{"formula": "rhombohedral In2Cu3Zr2", "sg": "No. 160", "xc": "ML-r2SCAN meta-GGA", "stiffness coefficient c13 [GPa]": 70}
{"formula": "rhombohedral Zn2Sc6Y5Po4S2", "sg": "No. 146", "xc": "ML-r2SCAN meta-GGA", "stiffness coefficient c13 [GPa]": 41}
{"formula": "triclinic Mg2NO5H", "sg": "No. 2", "xc": "ML-r2SCAN meta-GGA", "stiffness coefficient c13 [GPa]": 36}
{"formula": "V5Al", "sg": "Cmmm", "xc": "ML-r2SCAN meta-GGA", "stiffness coefficient c13 [GPa]": 99}
{"formula": "tetragonal AlAu2CaSi", "sg": "No. 129", "xc": "ML-r2SCAN meta-GGA", "stiffness coefficient c13 [GPa]": 85}
{"formula": "rhombohedral In4Ag2AlCa", "sg": "No. 166", "xc": "ML-r2SCAN meta-GGA", "stiffness coefficient c13 [GPa]": 37}
{"formula": "tetragonal V4Zn3IrSr2", "sg": "No. 115", "xc": "ML-r2SCAN meta-GGA", "stiffness coefficient c13 [GPa]": 51}
{"formula": "tetragonal Ra7Sb3O2", "sg": "No. 139", "xc": "ML-r2SCAN+rVV10", "stiffness coefficient c13 [GPa]": 21}